Read every value below as a machine-learned estimate of what the stated method would give, not as a calculation or measurement. Some random noise has been added.

Within the ML-HSE06 approximation, the stepwise interstitial binding energy for interstitial Cu attached to a cluster of one Sn substituted next to a vacancy in Si (silicon) (remark: all defects neutral) takes the value about 3.1 eV.
Evaluating the sequential binding energy (energy with which the preformed neutral cluster holds one further neutral interstitial) for an extra Fe atom between lattice sites trapped by a complex of one vacancy and three Sn on adjoining lattice sites in Si with ML-HSE06 gives about 1.7 eV.
Turning to Cu on Si's site next to interstitial Sc in zinc-blende SiGe (F-43m, an ordered alloy), the ML-HSE06 E_bind for neutral pair from neutral constituents (energy cost of separating the pair) amounts to about 2.4 eV.
As for the Mn<sub>i</sub>–Sb<sub>Ge</sub> complex in zincblende Si<sub>0.5</sub>Ge<sub>0.5</sub> (an ordered alloy), the association energy (neutral defects, positive means attraction) with ML-HSE06 comes out at 0.6 eV.
With exchange and correlation described by ML-HSE06, the E$_{bind}$ for neutral defects (isolated defects minus complex) for F at an interstitial site neighboring a Ba substitutional on Ge in zincblende SiGe (ordered arrangement of the alloy atoms) is 1.9 eV.
The ML-HSE06 data give the interstitial trapping energy for the Li_i defect added to a cluster of three S substituted next to a vacancy in diamond-cubic Ge (remark: all defects neutral) as 1.99 eV.
Applied to the vacancy-dopant cluster InV in diamond cubic Si (#227) with the Sc_i defect attached, ML-HSE06 gives the interstitial detachment energy (cost of moving the added interstitial far from the cluster, all species neutral) as about 2.9 eV.
The ML-HSE06 prediction for the binding energy (positive if they attract) (between neutral defects) of Li on Ge's site next to Y on Ge's site in diamond-cubic Ge (Fd-3m) is about 2.7 eV.
